Machine-learning estimates, not calculations

P6/mmm NbB2(10-11) on P63/mcm Ta5N6(0001)
functional: ML-predicted r2SCAN+rVV10
work of separation: 2.8 J/m²